Estimated by a model fitted to DFT

According to ML-predicted r2SCAN+rVV10, Fddd TiGe2(111) on I41md NbP(101) has a work of separation of 2.5 J/m².
According to ML-predicted r2SCAN+rVV10, FeAl$_3$Si$_2$ (100) [Pbcn]/RuAs$_2$ (101) [Pnnm] (remark: this method failed a lab check: work of separation) has a work of separation of 2.36 J/m².
According to ML-predicted r2SCAN+rVV10, Ti$_2$O$_3$ (0001) [R$\bar{3}$c]/TbZn (111) [Pm$\bar{3}$m] has a work of separation of 3.31 J/m².
According to ML-predicted r2SCAN+rVV10, I4/mmm Pa(110) on I-42m Cu2ZnGeSe4(101) (remark: this method failed a lab check: work of separation) has a work of separation of 3.15 J/m².
At the ML-predicted r2SCAN+rVV10 level, Hf$_5$Te$_4$ (100) [I4/m]/Cr (111) [Im$\bar{3}$m] shows a work of separation of 1.8 J/m².
At the ML-predicted r2SCAN+rVV10 level, the Li (110)/ruthenium diboride-structured OsB$_2$ (110) interface (remark: this method has passed no lab check, and failed one on pairs that react) shows a work of separation of 2.7 J/m².
At the ML-predicted r2SCAN+rVV10 level, CdS (110) [F$\bar{4}$3m]/GeO$_2$ (110) [P4$_2$/mnm] shows a work of separation of 0.39 J/m².
At the ML-predicted r2SCAN+rVV10 level, Y$_3$Ge$_5$ (011) [Fdd2]/TiAl (101) [P4/mmm] shows a work of separation of 2.55 J/m².
At the ML-predicted r2SCAN+rVV10 level, LiPb (11$\bar{2}$0) [R$\bar{3}$m]/HfGeTe$_4$ (010) [Cmc2$_1$] (remark: this method failed a lab check: work of separation) shows a work of separation of 0.5 J/m².
According to ML-predicted r2SCAN+rVV10, Au (111) [Fm$\bar{3}$m]/KHoS$_2$ (0001) [R$\bar{3}$m] (remark: this method failed a lab check: work of separation) has a work of separation of 0.39 J/m².
According to ML-predicted r2SCAN+rVV10, the Pt$_3$Sn (111)/cubic perovskite-structured KMgF$_3$ (110) interface (remark: this method failed a lab check: a work of adhesion's change between two substrates) has a work of separation of 0.46 J/m².
At the ML-predicted r2SCAN+rVV10 level, TaGe$_2$ (10$\bar{1}$1) [P6$_2$22]/SrAg$_5$ (11$\bar{2}$1) [P6/mmm] shows a work of separation of 1.86 J/m².
At the ML-predicted r2SCAN+rVV10 level, HfW$_2$ (111) [Fd$\bar{3}$m]/PbO (100) [Pbcm] (remark: this method failed a lab check: work of separation) shows a work of separation of 1.44 J/m².
According to ML-predicted r2SCAN+rVV10, PdSi (101) [Pnma]/AgAuF$_4$ (112) [I4/mcm] (remark: this method failed a lab check: work of separation) has a work of separation of 1.37 J/m².
According to ML-predicted r2SCAN+rVV10, I4/mmm ZrAl3(001) on P42/mnm MgF2(110) (remark: this method failed a lab check: work of separation) has a work of separation of 0.67 J/m².
At the ML-predicted r2SCAN+rVV10 level, Ti (0001) [P6$_3$/mmc]/PrMg$_2$ (110) [Fd$\bar{3}$m] shows a work of separation of 2.69 J/m².
According to ML-predicted r2SCAN+rVV10, Cmcm HfSi2(010) on Fm-3m BaTe(100) (remark: this method failed a lab check: work of separation) has a work of separation of 1 J/m².
At the ML-predicted r2SCAN+rVV10 level, LiAlSi (110) [F$\bar{4}$3m]/BeTe (110) [F$\bar{4}$3m] shows a work of separation of 1.44 J/m².
According to ML-predicted r2SCAN+rVV10, NbGa$_3$ (101) [I4/mmm]/Ta$_2$C (10$\bar{1}$0) [P$\bar{3}$m1] has a work of separation of 4.68 J/m².
According to ML-predicted r2SCAN+rVV10, the Mo (110)/MnP-structured NiSi (210) interface (remark: this method has passed no lab check, and failed one on pairs that react) has a work of separation of 4.01 J/m².
At the ML-predicted r2SCAN+rVV10 level, Nb$_5$B$_6$ (010) [Cmmm]/ThTe (110) [Pm$\bar{3}$m] shows a work of separation of 2.88 J/m².
According to ML-predicted r2SCAN+rVV10, the Pb (111)/ζ-Fe2N-structured V$_2$C (110) interface (remark: this method has passed no lab check, and failed one on pairs that react) has a work of separation of 2.24 J/m².
At the ML-predicted r2SCAN+rVV10 level, TiGa$_3$ (001) [I4/mmm]/LaNi$_2$ (100) [Fd$\bar{3}$m] shows a work of separation of 3.07 J/m².
At the ML-predicted r2SCAN+rVV10 level, ZnPtF$_6$ (01$\bar{1}$2) [R$\bar{3}$]/Bi$_2$O$_3$ (010) [P2$_1$/c] shows a work of separation of 0.37 J/m².